# ML estimates for known or invented materials (not calculations)

At the ML-r²SCAN+rVV10 with HSE06 band edges level, the tetragonal Zn$_3$P$_2$(100)/cubic InP(110) interface shows a valence offset (film less substrate) of 0.57 eV. At the ML-r²SCAN+rVV10 with HSE06 band edges level, the cubic GaP(110)/trigonal Er$_2$O$_2$Se(0001) interface (remark: 4f levels left out) shows a valence offset (film less substrate) of 0.29 eV. At the ML-r²SCAN+rVV10 with HSE06 band edges level, the cubic ThO$_2$(110)/α-BaCu$_2$Se$_2$(001) interface shows a valence offset (film less substrate) of -2.70 eV. According to ML-r²SCAN+rVV10 with HSE06 band edges, the cubic KCl(100)/trigonal TiS$_2$(0001) interface has a valence offset (film less substrate) of -1.18 eV. At the ML-r²SCAN+rVV10 with HSE06 band edges level, the trigonal Tm$_2$O$_2$S(01-11)/monoclinic SrNb$_2$O$_6$(010) interface (remark: 4f levels left out) shows a valence offset (film less substrate) of 1.97 eV. According to ML-r²SCAN+rVV10 with HSE06 band edges, Immm K2PtS2(001) on Fm-3m CaO(100) has a valence offset (film less substrate) of 1.48 eV. At the ML-r²SCAN+rVV10 with HSE06 band edges level, the cubic ZrO$_2$(111)/rhombohedral CuGaO$_2$(01-12) interface shows a valence offset (film less substrate) of -2.14 eV. According to ML-r²SCAN+rVV10 with HSE06 band edges, P63/mmc MoS2(0001) on Pm-3m RbAu(110) has a valence offset (film less substrate) of -1.52 eV.